Estimated by a model fitted to DFT

ML-estimated HSE06 run on 4H-SiC [P63mc], Sn on Si's site next to interstitial C finished: binding energy in the neutral charge state = -0.09 eV